{"compound": "Al0.9Ti0.1O1.55/4H-SiC", "method": "ML-r²SCAN with hybrid band edges", "remark": "a learned potential made the glass; this method failed a lab check", "electron barrier [eV]": 0.72}
{"compound": "P63/mmc Ti2InN(0001)/R-3 CaPdF6(01-12) stack", "method": "ML-r²SCAN+rVV10 with HSE06 band edges", "remark": "this method failed a lab check", "electron barrier [eV]": 1.17}
{"compound": "Rb10Ba2Pu5Sn3S20", "space_group": "I213", "method": "ML-r²SCAN+rVV10", "mean electron mass [electron masses]": 19.4}
{"compound": "magnesium tin sulfide (MgSn2S3)", "space_group": "Pnma", "system": "(001) face, from the bulk band edges", "method": "ML-r2SCAN meta-GGA", "ionization potential [eV]": 4.91}
{"compound": "NaAl3 intermetallic", "space_group": "Cmcm", "system": "(021) face", "method": "ML-r2SCAN meta-GGA", "work function [eV]": 3.42}
{"compound": "SrPdZn2Al", "space_group": "Imm2", "method": "ML-r2SCAN meta-GGA", "shear modulus [GPa]": 21.3}
{"compound": "Na6Si2Se7", "space_group": "C2/c", "method": "ML-HSE06 hybrid DFT", "predicted band gap [eV]": 3.29}
{"compound": "BaSnF6", "space_group": "R-3", "system": "Mg on Sn's site, in the growth that favours it most", "method": "ML-r²SCAN with HSE06 band edges", "remark": "further charges may be stable", "formation energy with Fermi level in mid gap [eV]": 0.51}